1. SrSnO<sub>3</sub>(001) (Pnma) covered by Cs<sub>2</sub>PbCl<sub>6</sub>(111) (Fm-3m): ML-r²SCAN+rVV10 (remark: this method failed a lab check) work of interfacial separation 0.59 J m-2
2. CsPbBr<sub>3</sub>(110) (Pm-3m) covered by Sn(101) (I4<sub>1</sub>/amd): ML-r²SCAN+rVV10 (remark: this method failed a lab check) work of interfacial separation 0.33 J m-2
3. P6/mmm ScB2(0001) on P212121 BaSiO3(001): ML-r²SCAN+rVV10 (remark: this method failed a lab check) work of interfacial separation 1.10 J m-2
4. R-3c AlF3(10-14) on Pnma LaRhO3(001): ML-r²SCAN+rVV10 (remark: this method failed a lab check) work of interfacial separation 2.08 J m-2